1. CdGa₄As₄Se (R3m, no. 160), T = 300 K: ML-r2SCAN meta-GGA lattice thermal conductivity at a crystallite size of 100 nm 6 W/mK
2. Cs₃PbGe₂Br₉ (P-3m1, no. 164): ML-r2SCAN+rVV10 shifted to the HSE06 gap reciprocal dispersive power 7
3. CoIr₂Zn₃ (P4/mmm, no. 123): ML-r2SCAN meta-GGA 700–1350 nm absorption cross section per volume of a sphere in water in the small-particle limit 5.7 μm²/μm³
4. MgRhZn (Pnma, no. 62): ML-r2SCAN meta-GGA imaginary dielectric function ε2(633 nm) 18
5. Li₂Ca₂Si₅O₁₃ (P-1, no. 2): ML-r2SCAN shifted to the HSE06 gap absorption coefficient at 589 nm from direct transitions 0 per μm
6. Sc₂Ir₂B₃Ge (Cm, no. 8): ML-r2SCAN meta-GGA minimum Drude plasma frequency over polarization directions 2.5 eV
7. Mg₂Ag₅Ge (Pbam, no. 55): ML-MS2 crystallographic density Dx 7.9 g cm⁻³
8. Pd2OF3 (Imma): ML-r2SCAN+U and HSE06 strongest IR peak position 590 cm^-1